Approximate values: calculated results with some random noise added.

The approximate DFT-r2SCAN result for the per-defect segregation energy of the Ru (10-12) GB with interstitial C (site 2, 2× supercell) is -0.7 eV.
The entry for Sr on Hf's site next to Y on Hf's site in monoclinic HfO2 (P21/c) (remark: the host may rearrange around Sr_Hf–Y_Hf(0); the host may rearrange around Sr_Hf(0)) records the approximate DFT-HSE06 pairing energy for neutral pair from neutral constituents (positive means attraction) as about 0.17 eV.
Applied to ML HfS2 on a Ta2Se electrode, approximate r2SCAN+rVV10 gives the unrelaxed work of adhesion as about 0.4 J/m².
Checked the approximate DFT-r2SCAN substitutional impurity energy on the gallium site in the second atomic plane of In0.5Ga0.5As, referenced to the principal interface site for Mn in place of Ga or In at the interface of In0.5Ga0.5As on InP(001) (1.43×10¹⁴ per cm²) and got about -0.02 eV.
[approximate DFT-HSE06] The pairing energy for neutral pair from neutral constituents (positive means attraction) for a H interstitial next to a substitutional B impurity at the C site in zinc-blende SiC is 3.21 eV.
The entry for a substitutional B impurity at the C site next to a substitutional Al impurity at the Si site in 4H-SiC (P6_3mc, No. 186) records the approximate DFT-HSE06 (0/-) defect level below the bottom of the conduction band as 2.4 eV.
The predicted ΔE_m ([0 0 1] direction) for vacancy-assisted diffusion of substitutional Ta on Sn sites in SnO2 (P4_2/mnm, No. 136, rutile, 3- charge state), using approximate DFT-HSE06, is 3.80 eV.
Q: What is the approximate DFT-r2SCAN unrelaxed W_sep for the SiO2/Hf interface (remark: a learned potential made the glass)? A: 3.30 J/m².
Evaluating the Schottky barrier to the conduction band for Pt3Sn(111) in contact with orthorhombic perovskite-structured LaScO3(010) with approximate r2SCAN+rVV10 with HSE06 band edges gives 4.08 eV.
[approximate DFT-r2SCAN] The impurity segregation energy (interface minus bulk In0.5Ga0.5As) for boron substituted for gallium or indium at the interface between In0.5Ga0.5As and the InP(001) substrate (2D concentration of 1.43×10¹⁴ atoms per cm²) is about -0.2 eV.
Note that the approximate r2SCAN+rVV10 with HSE06 band edges CBO (CdCN2 relative to HfO2) for a CdCN2(01-12)/HfO2(010) [Pbca] heterostructure is -0.48 eV.
We consider Mo migration by the vacancy mechanism in NiSi (Pnma, orthorhombic, on Ni's site, paired with a vacancy of Ni), for which the approximate DFT-r2SCAN upper-bound estimate of the three-dimensional migration energy barrier is 2.62 eV.
The predicted (0/-) defect level above the top of the valence band for a W vacancy defect next to a substitutional N impurity at the Se site in 2H-WSe2 (remark: N_Se–v_W(0) is lower with its parts further apart), using approximate DFT-r2SCAN, is 0.35 eV.
